ML estimates for known or invented materials (not first-principles results).

Crystal & Space group & Theory & Predicted band gap [eV] \\
\hline
CsRh$_{48}$Te$_{8}$ & P2/m & ML-r²SCAN & 0.00 \\
Li$_{12}$La$_{3}$As$_{4}$P$_{21}$ & Ibam & ML-r²SCAN & 1.01 \\